ML-r2SCAN with HSE06 band edges gives cobalt replacing germanium in BaGeO$_3$ [C2/c, no. 15] (at the allowed chemical potentials that minimize its formation energy) (remark: further charges may be stable) a defect formation energy with E$_F$ halfway between the VBM and CBM of 0.81 eV. an ML model of the study of a defect (r2SCAN+rVV10, against HSE06's band edges) gives mercury replacing thallium in thallium samarium selenide (TlSmSe$_2$) [R$\bar{3}$m, no. 166] (remark: further charges may be stable) a defect formation energy for a midgap Fermi level, minimized over the allowed atomic chemical potentials of 0.42 eV. ML-r2SCAN with HSE06 band edges predicts that gold at an interstitial site in lithium gallium tungsten oxide (LiGaW$_2$O$_8$) [P2/c, no. 13] (at the allowed chemical potentials that minimize its formation energy) (remark: further charges may be stable) has a defect formation energy with E$_F$ halfway between the VBM and CBM of 3.17 eV. an ML model of the study of a defect (r2SCAN, against HSE06's band edges) gives chromium replacing germanium in BaGe$_4$O$_9$ [P321, no. 150] (remark: further charges may be stable) a defect formation energy for a midgap Fermi level, minimized over the allowed atomic chemical potentials of 0.62 eV. ML-r2SCAN with HSE06 band edges gives antimony replacing tin in barium copper tin sulfide (BaCu$_6$Sn$_2$S$_8$) [Pmn2$_1$, no. 31] (at the allowed chemical potentials that minimize its formation energy) (remark: further charges may be stable) a defect formation energy with E$_F$ halfway between the VBM and CBM of 0.72 eV. an ML model of the study of a defect (r2SCAN, against HSE06's band edges) predicts that interstitial Er in YGaO3 [Pnma] (remark: further charges may be stable) has a defect formation energy for a midgap Fermi level, minimized over the allowed atomic chemical potentials of 5.70 eV. ML-r2SCAN with HSE06 band edges predicts that hydrogen at an interstitial site in monoclinic perovskite BiScO$_3$ (at the allowed chemical potentials that minimize its formation energy) (remark: further charges may be stable) has a defect formation energy with E$_F$ halfway between the VBM and CBM of 0.37 eV. an ML model of the study of a defect (r2SCAN+rVV10, against HSE06's band edges) gives a H interstitial in MgCu2SiTe4 [Pmn2_1] (remark: further charges may be stable) a defect formation energy for a midgap Fermi level, minimized over the allowed atomic chemical potentials of 1.32 eV. ML-r2SCAN with HSE06 band edges gives antimony replacing oxygen in calcium praseodymium oxide (CaPr$_2$O$_4$) [C2/c, no. 15] (at the allowed chemical potentials that minimize its formation energy) (remark: further charges may be stable) a defect formation energy with E$_F$ halfway between the VBM and CBM of 3.13 eV. ML-r2SCAN with HSE06 band edges gives phosphorus replacing selenium in lanthanum copper selenide (LaCuSe$_2$) [P2$_1$/c, no. 14] (at the allowed chemical potentials that minimize its formation energy) (remark: further charges may be stable) a defect formation energy with E$_F$ halfway between the VBM and CBM of 0.78 eV. an ML model of the study of a defect (r2SCAN, against HSE06's band edges) gives neon at an interstitial site in lanthanum tantalum oxide (LaTaO$_4$) [P2$_1$/c, no. 14] (remark: further charges may be stable) a defect formation energy for a midgap Fermi level, minimized over the allowed atomic chemical potentials of 1.61 eV. ML-r2SCAN+rVV10 with HSE06 band edges predicts that Ag vacancy in Ag2Ga2TeSe3 [C2] (in the growth that favours it most) (remark: further charges may be stable) has a defect formation energy with E$_F$ halfway between the VBM and CBM of 0.10 eV. ML-r2SCAN with HSE06 band edges gives praseodymium replacing copper in copper tantalum niobium selenide (Cu$_6$TaNbSe$_8$) [F$\bar{4}$3m, no. 216] (at the allowed chemical potentials that minimize its formation energy) (remark: further charges may be stable) a defect formation energy with E$_F$ halfway between the VBM and CBM of 3.22 eV. an ML model of the study of a defect (r2SCAN, against HSE06's band edges, with one trapped carrier's self-interaction removed) gives strontium at an interstitial site in Hf$_2$ON$_2$ [P1, no. 1] (remark: further charges may be stable) a defect formation energy for a midgap Fermi level, minimized over the allowed atomic chemical potentials of 4.44 eV. ML-r2SCAN with HSE06 band edges predicts that a gallium vacancy in gallium phosphide (GaP) [P6$_3$mc, no. 186] (at the allowed chemical potentials that minimize its formation energy) (remark: further charges may be stable) has a defect formation energy with E$_F$ halfway between the VBM and CBM of 2.71 eV. ML-r2SCAN+rVV10 with HSE06 band edges gives zirconium replacing lanthanum in rubidium lanthanum gold sulfide (Rb$_3$La$_2$AuS$_4$) [R$\bar{3}$m, no. 166] (at the allowed chemical potentials that minimize its formation energy) (remark: further charges may be stable) a defect formation energy with E$_F$ halfway between the VBM and CBM of 0.67 eV. ML-r2SCAN+rVV10 with HSE06 band edges gives a selenium-on-mercury antisite in mercury gallium selenide (HgGa$_2$Se$_3$) [P2$_1$/m, no. 11] (at the allowed chemical potentials that minimize its formation energy) (remark: further charges may be stable) a defect formation energy with E$_F$ halfway between the VBM and CBM of 0.98 eV. an ML model of the study of a defect (r2SCAN, against HSE06's band edges) predicts that dysprosium replacing copper in Cu$_3$PSe$_2$S$_2$ [Pmn2$_1$, no. 31] (remark: further charges may be stable) has a defect formation energy for a midgap Fermi level, minimized over the allowed atomic chemical potentials of 3.18 eV. ML-r2SCAN+rVV10 with HSE06 band edges predicts that the lithium self-interstitial in lithium dysprosium phosphide (Li$_3$DyP$_2$) [P$\bar{3}$m1, no. 164] (at the allowed chemical potentials that minimize its formation energy) (remark: further charges may be stable) has a defect formation energy with E$_F$ halfway between the VBM and CBM of 0.39 eV. ML-r2SCAN with HSE06 band edges predicts that chlorine replacing oxygen in barium niobium oxide (BaNb$_2$O$_6$) [Pbam, no. 55] (at the allowed chemical potentials that minimize its formation energy) (remark: further charges may be stable) has a defect formation energy with E$_F$ halfway between the VBM and CBM of 0.84 eV. ML-r2SCAN with HSE06 band edges gives magnesium replacing indium in indium aluminum phosphide (InAl$_3$P$_4$) [P$\bar{4}$3m, no. 215] (at the allowed chemical potentials that minimize its formation energy) (remark: further charges may be stable) a defect formation energy with E$_F$ halfway between the VBM and CBM of 0.51 eV. ML-r2SCAN+rVV10 with HSE06 band edges gives a mercury vacancy in silver mercury gallium telluride (AgHg$_2$GaTe$_4$) [I$\bar{4}$2m, no. 121] (at the allowed chemical potentials that minimize its formation energy) (remark: further charges may be stable) a defect formation energy with E$_F$ halfway between the VBM and CBM of 0.84 eV. ML-r2SCAN with HSE06 band edges gives lanthanum replacing oxygen in Y$_2$Si$_2$O$_7$ [P2$_1$/m, no. 11] (at the allowed chemical potentials that minimize its formation energy) (remark: further charges may be stable) a defect formation energy with E$_F$ halfway between the VBM and CBM of 3.20 eV. an ML model of the study of a defect (r2SCAN, against HSE06's band edges, with one trapped carrier's self-interaction removed) predicts that interstitial Ga in BiNbO4 [P-1] (remark: further charges may be stable) has a defect formation energy for a midgap Fermi level, minimized over the allowed atomic chemical potentials of 0.92 eV. ML-r2SCAN with HSE06 band edges predicts that a calcium vacancy in orthorhombic Ca$_2$Sn (at the allowed chemical potentials that minimize its formation energy) (remark: further charges may be stable) has a defect formation energy with E$_F$ halfway between the VBM and CBM of 0.88 eV. an ML model of the study of a defect (r2SCAN+rVV10, against HSE06's band edges) predicts that hydrogen at an interstitial site in Ag$_2$InGaTe$_2$Se$_2$ [C2, no. 5] (remark: further charges may be stable) has a defect formation energy for a midgap Fermi level, minimized over the allowed atomic chemical potentials of 1.46 eV. ML-r2SCAN with HSE06 band edges gives aluminum replacing magnesium in magnesium zinc oxide (MgZn$_2$O$_3$) [Imm2, no. 44] (at the allowed chemical potentials that minimize its formation energy) (remark: further charges may be stable) a defect formation energy with E$_F$ halfway between the VBM and CBM of -1.08 eV. ML-r2SCAN+rVV10 with HSE06 band edges predicts that nitrogen replacing oxygen in lead oxide (PbO) [Pbcm, no. 57] (at the allowed chemical potentials that minimize its formation energy) (remark: further charges may be stable) has a defect formation energy with E$_F$ halfway between the VBM and CBM of 2.63 eV. ML-r2SCAN with HSE06 band edges gives In vacancy in Zn3InScO6 [R3m] (in the growth that favours it most) (remark: further charges may be stable) a defect formation energy with E$_F$ halfway between the VBM and CBM of 5.04 eV. ML-r2SCAN with HSE06 band edges predicts that tellurium replacing oxygen in hafnium zirconium oxide (Hf$_7$ZrO$_{16}$) [P1, no. 1] (at the allowed chemical potentials that minimize its formation energy) (remark: further charges may be stable) has a defect formation energy with E$_F$ halfway between the VBM and CBM of 4.13 eV. an ML model of the study of a defect (r2SCAN, against HSE06's band edges) predicts that hydrogen at an interstitial site in scandium aluminum nitride (ScAl$_3$N$_4$) [Pmn2$_1$, no. 31] (remark: further charges may be stable) has a defect formation energy for a midgap Fermi level, minimized over the allowed atomic chemical potentials of 1.50 eV. an ML model of the study of a defect (r2SCAN, against HSE06's band edges) gives P on Si's site in SiO2 [P3221] (remark: further charges may be stable) a defect formation energy for a midgap Fermi level, minimized over the allowed atomic chemical potentials of 0.12 eV.